Values estimated by a neural network for real and hypothetical materials:

ML-r2SCAN+rVV10 run on hexagonal MoTe2(0001) on top of Ba2ZnSb2(110) (remark: this method failed a lab check) finished: ideal work of separation = 0.40 J/m²
ML-DFT (r2SCAN) run on Zr3Cu in contact with a-Al2O3 (remark: a learned potential made the glass; this method failed a lab check) finished: WF_eff = 3.72 eV
ML-DFT (r2SCAN) run on W2AgNi3 in Cmcm, (0 1 0) facet finished: vacuum work function = 4.51 eV
ML-hybrid DFT (HSE06) run on Ca3SeO6 in P21/c finished: estimated Eg = 4.95 eV
ML-r2SCAN+rVV10 with HSE06 band edges run on PdSe2(001)/La2O2Se(01-11) heterojunction finished: valence band offset ΔEv (positive if lower in the substrate) = 0.32 eV
ML-r2SCAN+rVV10 run on Cu2InGaSe4 in I-4 finished: effective mass of a hole (m*h) = 0.74 m0
ML-r2SCAN+rVV10 run on melt-quenched amorphous Hf73Ge27 (remark: a learned potential made the glass) finished: Young's modulus = 122 GPa
ML-r2SCAN+rVV10 run on TiTaBi in P4/nmm finished: heat of formation = -0.10 eV/atom
ML-DFT (r2SCAN) run on ordered Sr0.5Ca0.5Al in Cmcm finished: elastic shear modulus = 21.7 GPa
ML-r2SCAN+rVV10 with HSE06 band edges run on monolayer ZrS3 on In(101) (remark: this method failed a lab check) finished: n-type Schottky barrier height = 0.04 eV
ML-DFT (r2SCAN) run on BAs(110)–TaIr interface finished: energy per unit interface area = 1.50 J/m²
ML-DFT (r2SCAN) run on Hf3Ge4In4 in Immm, (1 2 1) facet finished: vacuum work function = 4.22 eV
an ML model of the study of adsorption in HSE06+D4 (starting from r2SCAN's structures) run on MgHf3Si4 in Pmm2, (0 0 1) facet finished: adsorption energy of hydrogen from HSE06 with the D4 dispersion correction = -0.36 eV
ML-r2SCAN+rVV10 run on Hg3Be4Te7 in C2 finished: effective mass of a hole (m*h) = 0.47 m0
ML-DFT (r2SCAN) run on Sm3Hg3Ge2Pd3Rh4 in P2 finished: plasma frequency ωp = 2.99 eV
ML-r2SCAN+rVV10 run on SiSe in Cm (remark: without LO-TO splitting) finished: maximum zone-center phonon frequency (no LO-TO splitting) = 528 cm⁻¹
ML-hybrid DFT (HSE06) run on AgPb2Zn2GaW2O12 in I41/acd, (1 0 1) facet, from the bulk band edges finished: E_vac − E_VBM = 6.43 eV
ML-DFT (r2SCAN) run on Cu2PdSn in Pmmn, (0 0 1) facet finished: vacuum work function = 4.58 eV
ML-r2SCAN with HSE06 band edges run on NaAlSiO4 in P21/m, O vacancy (remark: further charges may be stable) finished: E(+/0) - E_VBM = 3.13 eV
ML-DFT (r2SCAN) run on TbRhGe in P213 finished: bulk resistivity at room temperature = 65 uOhm cm
ML-DFT (r2SCAN) run on Tc2As2WO12 in P21/c finished: bulk modulus K = 51.4 GPa
ML-DFT (r2SCAN) run on Co2ZnAl in Fm-3m, neutral Al-site vacancy (VAl), Al-rich finished: formation energy = 3.27 eV
ML-DFT (r2SCAN) run on PbSi2O6 in P-31m, (10-11) surface finished: E_vac − E_VBM = 7.73 eV
ML-DFT (r2SCAN) run on Tc3Ta in contact with a-Al2O3, with 2 O/nm² at the interface (remark: a learned potential made the glass; this method failed a lab check) finished: WF_eff = 4.32 eV